Estimates for ideal, clean interfaces

| compound | method | remark | W_sep [J/m^2] |
|---|---|---|---|
| HfIr3(111) [Pm-3m] grown on aluminum arsenide (110) [F-43m] | surrogate r2SCAN+rVV10 | this method failed a lab check: work of separation | 2.92 |
| RbTmS2(0001) [R-3m] grown on Ca4As2O(101) [I4/mmm] | surrogate r2SCAN+rVV10 | - | 0.63 |
| I4/mmm NbPd3(101) on P63/mmc V2AlC(0001) | surrogate r2SCAN+rVV10 | - | 4.53 |
| calcium magnesium nitride (0001) [P-3m1] grown on Ca2Pt3O8(0001) [R-3m] | surrogate r2SCAN+rVV10 | - | 1.42 |
| AuZn(100) [Pm-3m] grown on cadmium diphosphide (010) [Pna21] | surrogate r2SCAN+rVV10 | this method failed a lab check: work of separation | 1.32 |
| nickel(111) [Fm-3m] grown on BaAg5(0001) [P6/mmm] | surrogate r2SCAN+rVV10 | - | 2.53 |
| cesium bromide (110) [Pm-3m] grown on copper gallium oxide (01-12) [R-3m] | surrogate r2SCAN+rVV10 | - | 0.57 |
| HfIr3(100) [Pm-3m] grown on niobium monoboride (111) [Cmcm] | surrogate r2SCAN+rVV10 | - | 6.22 |
| niobium(110) on Nb-terminated niobium diboride (0001) | surrogate r2SCAN+rVV10 | this method has passed no lab check, and failed one on pairs that react | 5.19 |
| molybdenum disulfide (0001) [P63/mmc] grown on vanadium tetrasulfide (11-1) [C2/c] | surrogate r2SCAN+rVV10 | - | 0.3 |
| FeNi(100) [P4/mmm] grown on LaAsTe(001) [Pnma] | surrogate r2SCAN+rVV10 | this method failed a lab check: work of separation | 1.69 |
| P42/mnm IrO2(110) on Immm Na2PtO2(010) | surrogate r2SCAN+rVV10 | this method failed a lab check: work of separation | 1.63 |